Crystal; Space group; Functional; Hole mass [m0]
C16H20Cl10O8Zn; P-1; ML-r2SCAN+rVV10; 11
Ca2TiGeO6; P4/mmm; ML-r²SCAN; 1.7